Properties predicted by machine learning for real and hypothetical materials:

Task: estimate the ML-r²SCAN result for the (10-11) surface plane of YbPtIn intermetallic [P-62m].
Answer: work function φ 3.40 eV